# ML estimates for possibly hypothetical materials (not calculations)

- orthorhombic CuYCaTeS$_2$ in Cmcm: ML-r2SCAN+rVV10 electron density of states mass 1.11 m_e
- monoclinic ZnTiVAs$_3$O$_{12}$ in Cc: ML-r2SCAN+U electron density of states mass 10.4 m_e
- monoclinic SnGaZnSb$_3$ in Cc: ML-r2SCAN+rVV10 electron density of states mass 0.060 m_e
- FrK5F6 in C2/m: ML-r²SCAN electron density of states mass 0.49 m_e
- orthorhombic Sb$_2$S$_3$ in Fdd2: ML-r2SCAN+rVV10 electron density of states mass 1.00 m_e
- monoclinic Ga$_2$LiAgI$_4$ in P2/m: ML-r2SCAN+rVV10 electron density of states mass 0.55 m_e
- monoclinic Ga$_2$HgTe$_2$S$_2$ in C2: ML-r2SCAN+rVV10 electron density of states mass 0.167 m_e
- Cs16La8I7ClO48 in Fm-3m: ML-r²SCAN electron density of states mass 1.12 m_e